Crystal, Symmetry, Functional, 650 nm reflectance [%]
In₂Pd₅Ir₅, Pmmm, ML-r2SCAN, 70.8
PdHf4S8, C2/m, ML-r2SCAN, 26.2
SbTe₃, R3̄m, ML-r2SCAN+rVV10, 92.9
LaFeIn, Pnma, ML-r2SCAN, 54.5
CaTa₂Ir₂, P4/mbm, ML-r2SCAN, 47.7
La₂Zn₃Al₅, Ibam, ML-r2SCAN, 58.6
Ga₃Fe₆Pd₃Pt₄, P2₁/m, ML-r2SCAN, 59.0
Mg₂Pt₃Zn₆, C2/m, ML-r2SCAN, 67.9
Tb₂Ir₃Zn₅, Ibam, ML-r2SCAN, 56.0
NbPtB, Cmcm, ML-r2SCAN, 57.4
Ca2MgZn4Al3, P-4m2, ML-r2SCAN, 54.6
Y₆Ge₂Te₃S, C2/m, ML-r2SCAN+rVV10, 35.6
SrCa2Pt2, Cmc21, ML-r2SCAN, 49.4
Y3MnB7, Cm, ML-r2SCAN, 44.3
LaCo₄Sn₁₂, Im3̄, ML-r2SCAN, 61.4
Zr6RhHf5, Immm, ML-r2SCAN, 60.1